Approximate values from a learned model for known or invented materials (not first-principles results):

Nb6ZrV (space group I4/mmm)
functional: ML-r2SCAN
resistivity times mean free path along worst axis: 10.5 ×10⁻¹⁶ Ω m²